| formula | space group | case | method | work function φ [eV] |
|---|---|---|---|---|
| NpPuB4 | P6/mmm, No. 191 | (10-12) surface plane | ML-DFT-PBEsol | 3.30 |
| NbCo3 | Immm, No. 71 | (011) surface plane | ML-DFT-r2SCAN | 4.43 |
| Co3Ga2Ge2 | Immm, No. 71 | (101) surface plane | ML-r2SCAN+rVV10 | 4.76 |
| YPt6Ga4 | P-6m2, No. 187 | (11-20) surface plane | ML-DFT-r2SCAN | 4.51 |
| Zr3Ti3Al3Fe53As | Pmm2, No. 25 | (110) surface plane | ML-DFT-r2SCAN | 4.12 |
| chromium diboride (CrB2) | R-3m, No. 166 | (10-14) surface plane | ML-DFT-r2SCAN | 4.85 |
| Mn3Ta2Se8 | Pbam, No. 55 | (100) surface plane | ML-DFT-r2SCAN | 5.15 |
| TiPAg | Cmcm | (010) surface | ML-DFT-PBEsol | 4.26 |